TiPd2Zn5 (space group Immm, No. 71) by ML-DFT-r2SCAN → CIELAB lightness 81.6
SnGe2As3 (space group P-3m1, No. 164) by ML-DFT-r2SCAN → CIELAB lightness 79.3
ZnIn8Sn2 (space group C2/m, No. 12) by ML-DFT-r2SCAN → CIELAB lightness 95.1
Sr3Rh7Zn2 (space group R-3m, No. 166) by ML-DFT-r2SCAN → CIELAB lightness 84.2